Output of a DFT surrogate for real and hypothetical materials

ML-r²SCAN+rVV10 gives K2MgCl4 [Pnma] a stiffness matrix element C33 of 31 GPa.

ML-DFT (r2SCAN) gives V₂CO [R3̄m] a figure of merit ρλ along the optimal transport axis of 11.2 ×10⁻¹⁶ Ω m².

ML-DFT (r2SCAN) predicts that Pd15PtZn4 [P4/mmm] has an ε_2 at 5 eV excluding the intraband (Drude) term of 5.22.

ML-DFT (r2SCAN) predicts that CaCo₄In₂Sn [R3̄m] has a transverse contraction ratio of 0.258.

ML-r²SCAN+U and HSE06 gives Sr₂W₃O₁₀ [C2/m] an optical anisotropy Δn of 0.370.

ML-r²SCAN+rVV10 shifted to the HSE06 gap gives Na₂TlI₃ [Immm] a theoretical maximum power conversion efficiency of a 0.5 μm thick solar cell from direct absorption of 0.4 %.

ML-DFT (r2SCAN) gives SrInAlS₄ [I4̄] a Young's modulus E of 37.2 GPa.

ML-DFT (r2SCAN) gives Hf₂Al₂Ga₄Ir₅Rh₃ [P3̄m1] an atomization energy per atom with SOC of 5.71 eV per atom.

ML-DFT (r2SCAN) predicts that VRhAs₂ [P3m1] has a hyperbolic spectral bandwidth Δ(ħω) of 0.000 eV.

ML-DFT (r2SCAN) predicts that BaSr₂Sn₄O₁₁ [P321] (evaluated at temperature T = 300 K) has a heat-capacity-weighted anharmonic linewidth (% of frequency) of 2.30.

ML-DFT (r2SCAN) gives Ti16Al6Au4IN2F3 [Amm2] a minimum plasma frequency of 0.93 eV.

ML-r²SCAN+rVV10 predicts that Pb3O2(OH)Br [Pmc21] has an electron density-of-states effective mass of 0.73 m_e.